Machine-learning estimates, not calculations

estimated r²SCAN+rVV10 run on Pmmn Cu3Al(100) on Fm-3m Th(100) finished: work of separation = 2.71 J/m²